Estimates, from a fitted model

For each compound: ML-estimated forbidden gap [eV]; ML-estimated thermal conductivity [W/(m K)]; ML-estimated shear modulus [GPa]; ML-estimated Debye temperature θ_D [K]
Cu1.5K0.5ZnSnSe4 is 1.23, 1.3, 19, 219
Li2.95H0.05N is 2.31, 5.9, 33, 671
Li0.83Ga0.17Hg0.1Ge1.9N3 is 3.37, 10, 80, 586
In0.94Cr0.06IO is 2.27, 2.3, 15, 170
Mg0.18Zn0.82O is 3.64, 16, 45, 446
PrBiI3Br3 is 2.18, 0.37, 7.8, 118
CsLiTi0.2Mn0.8F6 is 3.40, 1.2, 13, 248
Cd3Mg5B5ClO15 is 4.60, 3.2, 49, 493